ML estimates for known or invented materials (not calculations).

According to ML-r²SCAN+rVV10, TiSi₂(111) [Fddd] deposited on Ba₂BiSbO₆(101̄1) (remark: this method failed a lab check) has an interface separation energy of 1.17 J/m2.